Machine-learning estimates, not calculations

Compound & Method & Work of separation [J m⁻²] \\
\hline
film of ZrSe$_2$ (0001) [P$\bar{3}$m1] on Bi$_2$O$_2$S (110) [Pnnm] & surrogate r²SCAN+rVV10 & 0.34 \\